According to ML-r2SCAN, La8Fe3 (space group C2/m) has an ω_p of 1.7 eV.
At the ML-r2SCAN level, Na8Te8S9O3 (space group Fm-3m) shows an ε_∞ of 6.2.